{"formula": "ordered Rb2AuBr0.5Cl0.5(11-1)", "sg": "P2/m, monoclinic", "case": "from the bulk band edges", "xc": "ML-r²SCAN+rVV10", "ionization energy [eV]": 4.43}
{"formula": "Mg2InO4(010)", "sg": "P21/m, monoclinic", "case": "from the bulk band edges", "xc": "ML-HSE06", "ionization energy [eV]": 6.67}
{"formula": "Rb4CdCl6(001)", "sg": "P2, monoclinic", "case": "from the bulk band edges", "xc": "ML-r²SCAN+rVV10", "ionization energy [eV]": 6.25}
{"formula": "C2H3PtN4Te(001)", "sg": "P21/c, monoclinic", "case": "from the bulk band edges", "xc": "ML-HSE06", "ionization energy [eV]": 5.64}
{"formula": "Y2Ge2O7(001)", "sg": "P21/m, monoclinic", "case": "from the bulk band edges", "xc": "ML-HSE06", "ionization energy [eV]": 7.60}
{"formula": "TbAuTeS(100)", "sg": "P21/c, monoclinic", "case": "from the bulk band edges", "xc": "ML-HSE06", "remark": "4f levels left out", "ionization energy [eV]": 5.23}
{"formula": "Y3AlO6(100)", "sg": "Cmc21, orthorhombic", "case": "from the bulk band edges", "xc": "ML-r2SCAN", "ionization energy [eV]": 4.74}
{"formula": "NaGa7Hf2N10(10-12)", "sg": "P3m1, trigonal", "case": "from the bulk band edges", "xc": "ML-r2SCAN", "ionization energy [eV]": 4.55}
{"formula": "KBC9N3F5(100)", "sg": "P21/c, monoclinic", "case": "from the bulk band edges", "xc": "ML-r2SCAN", "ionization energy [eV]": 6.60}
{"formula": "Hg2GaCl5(111)", "sg": "Cmme, orthorhombic", "case": "from the bulk band edges", "xc": "ML-r²SCAN+rVV10", "ionization energy [eV]": 7.27}
{"formula": "YSbO4(10-4)", "sg": "P21/c, monoclinic", "case": "from the bulk band edges", "xc": "ML-r2SCAN", "ionization energy [eV]": 7.36}
{"formula": "GdBi3H12(0001)", "sg": "P-3c1, trigonal", "case": "from the bulk band edges", "xc": "ML-r2SCAN", "ionization energy [eV]": 5.33}